monoclinic ZnTi₅N₆ (C2/m, No. 12) was studied in ML-DFT-r2SCAN, where its bulk modulus K equals 280 GPa. tetragonal Ti₃Al₂Ni₈Pd₃ (P4/mmm, No. 123) was studied in ML-DFT-r2SCAN, where its bulk modulus K equals 197 GPa. Within ML-r2SCAN+rVV10, tetragonal Pu₃OsH₄O₄ (P4/mmm, No. 123) is found to have a bulk modulus K of 140 GPa. tetragonal Ge₂Te₇Ir₆Rh (P4/nmm, No. 129) was studied in ML-r2SCAN+rVV10, where its bulk modulus K equals 134 GPa.